compound  space group  functional  estimated minimum direct band gap [eV]
Tl6BrCl5  C2/m  ML-HSE06  3.0
IrYH6  R-3m  ML-HSE06  3.7
C15H11MnTe12  P-1  ML-r2SCAN+rVV10  0.4
C12H12Cl4Si2Pd  P-1  ML-r2SCAN+rVV10  2.4
Al6GaSb7  R3  ML-r²SCAN  1.4
PuY3Rb3O8  R-3m  ML-HSE06  3.3
Si4Hg4Se3S9  P21  ML-HSE06  2.6
ReCeK3Si12H20  I-4  ML-HSE06  2.1
Ba5TeO4  Amm2  ML-r2SCAN+rVV10  1.8
Ga2Ac3NaO9  P321  ML-r2SCAN+U  0.9
UY2Na3Se6  C2/m  ML-r2SCAN+rVV10  0.5
Mg2HgZnSe4  I-42m  ML-r2SCANh  2.2
CaAl2ThO6  R32  ML-r²SCAN  5.2
MgBe3Te4  I-42m  ML-HSE06  2.8
CaTiV(PO4)3  R3c  ML-r2SCAN+U  1.1
RhH6MnPt2O6  Cmc2_1  ML-r2SCAN+U+rVV10  1.3
Ge6Bi10S21  R-3  ML-HSE06+D3  1.2
V2ScK3O8  Pnnm  ML-r²SCAN  3.7
Mn2Ac2Cs3F13  P-1  ML-r2SCAN+U  3.9
Ag3Sb3O14P2  P2_1  ML-HSE06  2.4
BaNbF6  P42/mcm  ML-HSE06  2.4
ZnI2O5  Cmcm  ML-r²SCAN  2.7
TiSrPoSO7  P1  ML-r2SCAN+U  2.4
GeHSeF  Pm  ML-HSE06  3.7
K2TeS4  C2/m  ML-r2SCAN+rVV10  1.7
Ce2CN2F6  I-4  ML-r2SCANh  2.7
HgCa2P6O18  P-1  ML-HSE06  4.9
Ac3ScSe6  P21/c  ML-HSE06  2.6
Ga2MgK6Cs6At9H6  Imm2  ML-r2SCAN+rVV10  1.2
Ti2K3S2Br7  Cmcm  ML-r²SCAN  1.6
PuNp2K2Se6  C2/m  ML-r2SCAN+rVV10  0.4
IrCs3F7  Cm  ML-r²SCAN  0.5